Within ML-r2SCAN + spin-orbit coupling, the cesium barium cadmium telluride Cs₂BaCd₂Te₄ (space group #12) is found to have a valence-band spin-splitting strength α_v of 0.0000 eV Å.
the cesium tin sulfide Cs₂SnS₂ (space group #71) was studied in ML-r2SCAN + spin-orbit coupling, where its valence-band spin-splitting strength α_v equals 0.0000 eV Å.
K₄Ge(P₂S₆)₂ (space group #15) was studied in ML-r2SCAN + spin-orbit coupling, where its valence-band spin-splitting strength α_v equals 0.0000 eV Å.
Within ML-r2SCAN + spin-orbit coupling, the calcium lutetium hafnium oxide Ca₅Lu₂Hf₂O₁₂ (space group #43) is found to have a valence-band spin-splitting strength α_v of 0.0848 eV Å.
the cesium magnesium iodide Cs₂MgI₄ (space group #55) was studied in ML-r2SCAN + spin-orbit coupling, where its valence-band spin-splitting strength α_v equals 0.0000 eV Å.
La4Sc2O9 (space group P21/c) was studied in ML-r2SCAN + spin-orbit coupling, where its valence-band spin-splitting strength α_v equals 0.0000 eV Å.
the potassium phosphide K₃P₄ (space group #167) was studied in ML-r2SCAN + spin-orbit coupling, where its valence-band spin-splitting strength α_v equals 0.0000 eV Å.
Within ML-r2SCAN + spin-orbit coupling, Ba₄BiAsO (space group #63) is found to have a valence-band spin-splitting strength α_v of 0.0000 eV Å.
Within ML-r2SCAN + spin-orbit coupling, Cd₂PI (space group #33) is found to have a valence-band spin-splitting strength α_v of 0.1112 eV Å.
Within ML-r2SCAN + spin-orbit coupling, the lithium aluminum gallium fluoride Li₈AlGaF₁₄ (space group #143) is found to have a valence-band spin-splitting strength α_v of 0.0633 eV Å.
Within ML-r2SCAN + spin-orbit coupling, SbPdScSe3 (space group P21/m) is found to have a valence-band spin-splitting strength α_v of 0.0000 eV Å.
the gallium chloride GaCl₃ (space group #63) was studied in ML-r2SCAN + spin-orbit coupling, where its valence-band spin-splitting strength α_v equals 0.0000 eV Å.
Within ML-r2SCAN + spin-orbit coupling, the tungsten uranium oxide WUO₆ (space group #148) is found to have a valence-band spin-splitting strength α_v of 0.0000 eV Å.
Rb₄MgCoSn₈N₈ (space group #2) was studied in ML-r2SCAN + spin-orbit coupling, where its valence-band spin-splitting strength α_v equals 0.0000 eV Å.
Within ML-r2SCAN + spin-orbit coupling, C₄H₈RbNO₂ (space group #19) is found to have a valence-band spin-splitting strength α_v of 0.0718 eV Å.
Within ML-r2SCAN + spin-orbit coupling, the cesium rubidium potassium hydride Cs₄Rb₃KH₈ (space group #14) is found to have a valence-band spin-splitting strength α_v of 0.0000 eV Å.